Estimated by a model fitted to DFT

Task: estimate the estimated r2SCAN+rVV10 result for Fd-3m LaRu2(111) on P63/mmc Cd(10-10).
Answer: ideal work of separation (W_sep) 2.27 J/m²

Q: What does estimated r2SCAN+rVV10 give for R3m Sb2TeSe2(0001) on Cmc21 Y3GaO6(110)?
A: The ideal work of separation (W_sep) is 0.42 J/m².

Q: What does estimated r2SCAN+rVV10 give for R3m NiS(11-20) on P213 CoSi(110)?
A: The ideal work of separation (W_sep) is 1.77 J/m².

Task: estimate the estimated r2SCAN+rVV10 result for ScAl3(100) grown on RbNdSe2(10-11) (remark: this method failed a lab check: work of separation).
Answer: ideal work of separation (W_sep) 0.7 J/m²

Q: What does estimated r2SCAN+rVV10 give for Re(10-11) grown on HfB12(100)?
A: The ideal work of separation (W_sep) is 5.45 J/m².

Q: What does estimated r2SCAN+rVV10 give for RuO2(110) grown on CoPt(100)?
A: The ideal work of separation (W_sep) is 2.46 J/m².

Task: estimate the estimated r2SCAN+rVV10 result for TaMoN(001) grown on NiSb(10-10).
Answer: ideal work of separation (W_sep) 1.27 J/m²

Q: What does estimated r2SCAN+rVV10 give for ZnPtF6(01-12) grown on CaTiO3(100)?
A: The ideal work of separation (W_sep) is 1.21 J/m².

Task: estimate the estimated r2SCAN+rVV10 result for TaN(11-20) [P-6m2] grown on Cs(111).
Answer: ideal work of separation (W_sep) 0.82 J/m²

Task: estimate the estimated r2SCAN+rVV10 result for cubic CuI(110) grown on RbPrSe2(0001).
Answer: ideal work of separation (W_sep) 0.3 J/m²

Q: What does estimated r2SCAN+rVV10 give for YRh2(111) grown on body-centered cubic W(111)?
A: The ideal work of separation (W_sep) is 4.16 J/m².

Task: estimate the estimated r2SCAN+rVV10 result for Ta3N5(110) with a Li(110) overlayer (remark: this method failed its lab check).
Answer: separation work 1.67 J/m²

Task: estimate the estimated r2SCAN+rVV10 result for C2/m Y2Si2O7(110) on Immm RbO(011).
Answer: ideal work of separation (W_sep) 0.57 J/m²